Compound  Space group  Functional  Remark  Result
Cr2 S2 Sr1  R3, rhombohedral  ML-r2SCAN meta-GGA  -  shear modulus 27.6 GPa
Al3 Mo1 O6  P2₁/m, monoclinic  ML-r2SCAN+U and HSE06  -  static dielectric constant 8.4
Ga2 Mg5 Se6 Te2  P2/m, monoclinic  ML-r2SCAN+rVV10  -  shear modulus 25.1 GPa
Se₇₃Si₂₀As₇ glass  -  ML-r2SCAN with HSE06's shift  a learned potential made the glass; this method failed a lab check  predicted Tauc gap 1.92 eV
monolayer arsenene on NiAl(110)  -  ML-r2SCAN+rVV10  -  unrelaxed work of separation 1.11 J/m²
Ag1 Nb1 Rb2 Se4  C2/m, monoclinic  ML-HSE06 hybrid DFT  -  electronic permittivity 4.53
K(110)/LiF(001) (rock salt type)  -  ML-r2SCAN+rVV10  this method failed a lab check  work of separation 0.19 J/m²
GaNbO4  I-4  ML-r2SCAN meta-GGA  -  hole mass 7.5 m_e